These calculated values have been blurred a little, so none is exact

Calculations on the Li_i defect next to the Zn-on-Ga substitution in beta-Ga2O3 with approximate HSE06 yield an energy released by the reaction Zn_Ga(+1) + Li_i(+1) → Zn_Ga–Li_i(+2) of 0.11 eV. Calculations on a vacancy on the Si site paired with an O_i interstitial in 4H-SiC (space group P63mc) with approximate HSE06 (remark: v_Si–O_i(-2) can rearrange into a lower defect; v_Si–O_i can rearrange into a lower defect) yield a ε(-1/-2) measured down from the conduction band edge of 0.59 eV. With approximate HSE06, we obtain for O vacancy in monoclinic HfO2 a transition level above valence band (0/-1) of 4.89 eV. With approximate HSE06, we obtain for substitutional Hf on the Zr site and a vacancy left by a missing Zr atom on neighbouring sites in monoclinic ZrO2 (remark: the host may rearrange around Hf_Zr–v_Zr(0); the host may rearrange around Hf_Zr–v_Zr(-1); Hf_Zr–v_Zr can rearrange into a lower defect) a transition level above valence band (0/-1) of 1.64 eV.